Neural-network predictions for known or invented materials (not simulated directly):

[ML-r²SCAN+U and HSE06] tetragonal FeMnMoO₆ (P4₂nm): maximum thickness-shear-mode (TSM) coupling coefficient k² = 0.5 %
[ML-DFT-r2SCAN] hexagonal SrSnGe₃O₉ (P-6c2): maximum thickness-shear-mode (TSM) coupling coefficient k² = 0.1 %
[ML-DFT-r2SCAN] orthorhombic ZnPdO₃ (Amm2): maximum thickness-shear-mode (TSM) coupling coefficient k² = 1.9 %
[ML-DFT-r2SCAN] trigonal BAsO₄ (P3₁21): maximum thickness-shear-mode (TSM) coupling coefficient k² = 1.4 %
[ML-r²SCAN and PBEsol+U] cubic Cr₁₂Ni₃Ag₃B₃AuS₂₆ (F-43m): maximum thickness-shear-mode (TSM) coupling coefficient k² = 0.8 %
[ML-r²SCAN and HSE06] LaNb3O9 (C2): maximum thickness-shear-mode (TSM) coupling coefficient k² = 54.6 %
[ML-DFT-r2SCAN] Nowotny–Juza LiZnP: maximum thickness-shear-mode (TSM) coupling coefficient k² = 5.6 %
[ML-r²SCAN+rVV10 and r²SCAN] hexagonal Ba₂Na₂AsP (P-6m2): maximum thickness-shear-mode (TSM) coupling coefficient k² = 0.2 %